# Estimates from a network trained on simulations for known or invented materials (not calculations)

- GaSr2Ge6 [C2/m], (31-1) surface: ML-r2SCAN meta-GGA E_vac − E_F 3.78 eV
- amorphous Ti53Ge24La23 oxide: ML-r²SCAN+rVV10 (remark: a learned potential made the glass) dens. 4.67 g/cc